Estimates, from a fitted model

Columns: ML-estimated phonon thermal conductivity [W/(m K)]; ML-estimated linear thermal expansion coefficient [10⁻⁶ K⁻¹]; ML-estimated bulk modulus B [GPa]
Ag0.01Bi2Te2S0.54O0.46 is 0.64, 17.4, 41.2
Fe3Si0.96P0.04 is 7.2, 12.0, 169
NbNiSn is 4.9, 10.2, 147
SmAl4Co is 5.6, 12.5, 97
BaFe2As0.15P1.85 is 6.5, 11.3, 79
Ba7Zn2Ni6Sb10 is 1.5, 16.0, 54
BiSe3Si is 1.3, 13.4, 36.9
Cs3P5S18Ti2 is 0.76, 19.2, 16.9